# Learned estimates of DFT results for possibly hypothetical materials

formula; symmetry; system; theory; remark; result
La2Fe2Sn2C; C2/m; -; ML-r2SCAN; -; ρ0λ product 117 ×10⁻¹⁶ Ω m²
Y7Cu; P63/mmc; -; ML-r2SCAN; -; absolute DOS spin polarization at EF 1.9 %
Ba4PbZn2Ge3O14; P21; -; ML-r2SCAN; -; elastic modulus 89 GPa
CaZnZrO4; Imma; at 300 K; ML-r2SCAN; -; κ_lat (grain size 100 nm) 3.75 W/(m K)
HfS2(0001) with a SrN2O6(100) overlayer; -; -; ML-r2SCAN+rVV10; -; minimum distance across the interface d_min 3.11 Å
Y2Si2O7; P21/c; Zr on Y's site, in the growth that favours it most; ML-r2SCAN with HSE06 band edges; further charges may be stable; defect formation energy at the valence band maximum (q = -1) 7.94 eV
NH4C2HO4; P21/c; -; ML-r2SCAN with spin–orbit coupling; -; coefficient α of the SOC-induced valence-band spin splitting 0.0000 eV Å
AlGe; P-1; -; ML-r2SCAN; -; interband imaginary permittivity ε″ at 0.75 eV 8.6
Co2TeBr2; I-4m2; -; ML-r2SCAN+rVV10 shifted to the HSE06 gap; -; reciprocal dispersive power 6.9
TlHBr2; Immm; -; ML-r2SCANh; -; magnetization M 0.000 μB/atom
Gd2YMo3O12; P1; -; ML-r2SCAN; -; stiffness matrix element C66 64.7 GPa
Au3In2Sb; P1; -; ML-r2SCAN; -; interband imaginary permittivity ε″ at 5 eV 4.02
GeFe3Pd4; P4/mmm; -; ML-r2SCAN; -; absorption cross section per particle volume (C_abs/V) for a small sphere immersed in water, 700 to 1350 nm 4.44 μm²/μm³
ordered K0.6Na0.4GdTe4; P-31c; -; ML-r2SCAN+rVV10; -; splitting between the lowest CB and the next like-spin CB 0.00 eV
LaInSnO6; P-31c; -; ML-r2SCAN shifted to the HSE06 gap; -; reciprocal dispersive power 19.5
BaScIr8B2; R3; -; ML-r2SCAN; -; plasma frequency along the direction where it is lowest 2.32 eV
Zr4AuN2P; P-6m2; -; ML-r2SCAN; -; ρ0λ product 23.6 ×10⁻¹⁶ Ω m²
RaPo; Pm-3m; -; ML-r2SCAN; -; predicted energy gap including spin-orbit interaction 0.73 eV
ScAu4; P-3m1; -; ML-r2SCAN; -; electronic density of states at the Fermi level N(EF) 0.354 per eV per atom
Sr3La4Fe2Si3S13O5; P-1; at 300 K; ML-r2SCAN; -; κ_lat (grain size 100 nm) 0.90 W/(m K)
K3Mn2F7; C2; at 300 K; ML-r2SCAN+U; -; κ_lat (grain size 100 nm) 1.11 W/(m K)
SrSnSeO6; C2; -; ML-r2SCAN; -; electron effective mass for density of states calculations 0.49 m_0
Na3Ba2NbN4; C2/c; (010) surface, from the bulk band edges; ML-r2SCAN; -; electron affinity χ -0.26 eV
Mg4Si3In; I4/mmm; -; ML-r2SCAN; -; reflectance at 650 nm 56.6 %
ordered Hf0.5Ti0.5Zn3; P4/mmm; -; ML-r2SCAN; -; cohesive energy (E_coh) 2.69 eV per atom
ordered K0.5Na0.5CaWReO8; P2; -; ML-r2SCAN; -; refractive index 1.84
C4H16Br6N2Sn; Pnnm; -; ML-r2SCAN+rVV10; -; hole effective mass along c 1.43 m_0
RuGa15Bi8P8; C2; -; ML-r2SCAN+rVV10; -; cohesive energy (E_coh) 3.30 eV per atom
MoTeSBr2; P-1; -; ML-r2SCAN+rVV10; -; energy of the next conduction band above the lowest one 0.22 eV
IrSbSe; P213; F substitutional on Se, in the growth that favours it most; ML-r2SCAN with HSE06 band edges; further charges may be stable; defect formation energy at the valence band maximum (q = 0) 2.53 eV
Cr2Y2Ga; C2/m; -; ML-r2SCAN; -; bare conduction-electron plasma energy Ep 1.94 eV
FeCo2Ru4Rh8; C2; -; ML-r2SCAN; -; stiffness matrix element C11 466 GPa